Estimated by a model fitted to DFT

Crystal  Method  Remark  Work of separation [J/m²]
P2/c MgWO4(010) on Fm-3m ZrO2(110)  ML-predicted r2SCAN+rVV10  -  1.3
P4mm BaTiO3(100) on Fm-3m Ar(110)  ML-predicted r2SCAN+rVV10  -  0.2
tetragonal CoPt(001) grown on cubic LuRh$_2$(111)  ML-predicted r2SCAN+rVV10  -  4.1
Pm-3m TbHg(100) on I4/mcm Nb5Si3(110)  ML-predicted r2SCAN+rVV10  -  3.1
perovskite potassium magnesium hydride (100) grown on PbFCl-type lanthanum fluorosulfide (001)  ML-predicted r2SCAN+rVV10  -  0.2
tetragonal zirconium trialuminide (001) grown on bcc lithium(100)  ML-predicted r2SCAN+rVV10  -  1.9
Pd(111) on In2O3(01−12) (corundum structure)  ML-predicted r2SCAN+rVV10  this method failed a lab check: a work of adhesion's change between two substrates  1.8
orthorhombic BaSiN$_2$(010) grown on rhombohedral lanthanum aluminate (11$\bar{2}$0)  ML-predicted r2SCAN+rVV10  -  0.7
rhombohedral SrZrN$_2$(10$\bar{1}$4) grown on tetragonal copper gallium diselenide (101)  ML-predicted r2SCAN+rVV10  -  0.8
hexagonal tungsten carbide (10$\bar{1}$1) grown on tetragonal barium orthoplumbate (112)  ML-predicted r2SCAN+rVV10  this method failed a lab check: work of separation  3.2
I-43d Y2C3(100) on I-4 Cu2ZnSnSe4(001)  ML-predicted r2SCAN+rVV10  this method failed a lab check: work of separation  2.6
calcium(111)/yttrium disilicate (111) interface  ML-predicted r2SCAN+rVV10  this method failed a lab check: a work of adhesion's change between two substrates  1.4
orthorhombic platinum silicide (100) grown on hexagonal rhenium(10$\bar{1}$0)  ML-predicted r2SCAN+rVV10  -  3.9
cubic LaZn(110) grown on pyrochlore lanthanum zirconate (110)  ML-predicted r2SCAN+rVV10  this method failed a lab check: work of separation  1.2
tetragonal lanthanum copper oxysulfide (101) grown on monoclinic zirconium trisulfide (001)  ML-predicted r2SCAN+rVV10  -  0.6
cubic iron rhodium (100) grown on cubic titanium carbide (100)  ML-predicted r2SCAN+rVV10  -  4.2